Surrogate-model predictions

| Formula | Space group | System | Theory | Result |
|---|---|---|---|---|
| wurtzite GaN | P63mc | vacancy of Ga next to interstitial Cu | ML-HSE06 hybrid DFT | binding energy (V_Ga^{-2} + Cu_i^{+1} -> (V_Ga–Cu_i)^{-1}, energy released on pairing) 3.94 eV |
| HfZrO4 | Pc | Ag on Hf's site next to a vacancy of O, an ordered alloy | ML-HSE06 hybrid DFT | binding energy (Ag_Hf^{-3} + V_O^{-1} -> (Ag_Hf–V_O)^{-4}, energy released on pairing) 0.7 eV |
| Si | - | Li–Cr complex (Li_Si–Cr_i) | surrogate HSE06 hybrid DFT | binding energy (EF at the VBM, energy released on pairing) 1.59 eV |
| alpha-Al2O3 | - | Be–vacancy complex (Be_Al–V_Al) | ML-HSE06 hybrid DFT | binding energy (neutral defects, energy released on pairing) 1.04 eV |
| CuAu-I ordered InGaAs2 | P-4m2 | Be on Ga's site next to Li on In's site, an ordered alloy | ML-predicted HSE06 hybrid DFT | binding energy (Be_Ga^{-1} + Li_In^{-1} -> (Be_Ga–Li_In)^{-2}, energy released on pairing) -0.19 eV |
| zincblende SiGe | - | F–Fe complex (F_i–Fe_i), ordered arrangement of the alloy atoms | ML-estimated HSE06 hybrid DFT | binding energy (F_i^{+1} + Fe_i^{+1} -> (F_i–Fe_i)^{+2}, energy released on pairing) -0.01 eV |
| rhombohedral LaAlO3 | - | Ga–Sb complex (Ga_La–Sb_Al) | estimated HSE06 hybrid DFT | binding energy (Ga_La^{-2} + Sb_Al^{0} -> (Ga_La–Sb_Al)^{-2}, energy released on pairing) 0.63 eV |
| AlN | - | Mn–Sn complex (Mn_Al–Sn_Al) | ML-predicted HSE06 hybrid DFT | binding energy (Mn_Al^{+2} + Sn_Al^{+1} -> (Mn_Al–Sn_Al)^{+3}, energy released on pairing) -1.05 eV |